These calculated values have been blurred a little, so none is exact.

Result for the In0.5Al0.5P-on-In0.5Ga0.5P(001) heterointerface, approximate HSE level, E_c(In0.5Al0.5P) - E_c(In0.5Ga0.5P): about 0.3 eV.
System: F on O's site in cubic Y2O3 (Ia-3); functional: approximate HSE; transition level ε(+/-) measured down from the CBM: about 0.2 eV.
Applied to a PbTiO3 (100) [P4mm]/Bi2O2Se (101) [I4/mmm] stack, approximate r2SCAN+rVV10 with HSE06 band edges gives the E_c(PbTiO3) - E_c(Bi2O2Se) as about 1.49 eV.
The entry for a BeO2H2 (101) [P212121]/FeBO3 (0001) [R-3c] stack records the approximate r2SCAN+rVV10 with HSE06 band edges E_c(BeO2H2) - E_c(FeBO3) as about 4.29 eV.
The approximate HSE data give the E_bind (Fermi level at the conduction band minimum, energy released on pairing) for La on Zr's site next to a vacancy of O in HfZrO4 (Pc, an ordered alloy) as 0.12 eV.
